Compound	Space group	Functional	Result
La5CuS8	I-4, no. 82	ML-HSE	electronic part of the relative permittivity (ε_el) 7.09
SrMgCr2O8	P-3m1	ML-r2SCAN, with HSE06's ε∞	static k value 8.7